Properties predicted by machine learning for materials that may not exist (not simulated directly):

ML-r2SCAN run on K5HfAs3 [No. 14] finished: average electron effective mass = 1.79 m_0
ML-r2SCAN run on Ca2Al6O11 [No. 125] finished: effective hole mass = 2.93 m_0
ML-r2SCAN+U run on Mn5Fe2Bi3O15 [No. 11] finished: elastic shear modulus = 59 GPa
ML-r2SCAN run on Zr10Nb7SnO35 [F222] finished: bulk modulus = 207 GPa